Q: What does ML-r²SCAN give for tetragonal Zr$_{2}$PaBeNi$_{3}$ (P$\bar{4}$m2)?
A: The shear modulus is 43.5 GPa.

Task: estimate the ML-r²SCAN result for tetragonal ScIn$_{4}$Zn (P4/mmm).
Answer: shear modulus 23.6 GPa

Task: estimate the ML-r²SCAN result for orthorhombic MoCoIr$_{2}$ (Cmcm).
Answer: shear modulus 158 GPa

Q: What does ML-r²SCAN give for FeScReO6 (P-421m)?
A: The shear modulus is 77 GPa.

Task: estimate the ML-r²SCAN result for cubic Sr$_{2}$RhTaO$_{6}$ (Fm$\bar{3}$m).
Answer: shear modulus 97 GPa

Task: estimate the ML-r²SCAN result for rhombohedral Hf$_{9}$Al$_{4}$Zn$_{10}$Pt$_{4}$Au$_{6}$ (R$\bar{3}$m).
Answer: shear modulus 59 GPa

Q: What does ML-r²SCAN give for triclinic B₄BiO₁₂Sc₂Y (No. 2)?
A: The shear modulus is 63 GPa.

Task: estimate the ML-r²SCAN result for triclinic YFe$_{6}$In (P$\bar{1}$).
Answer: shear modulus 52 GPa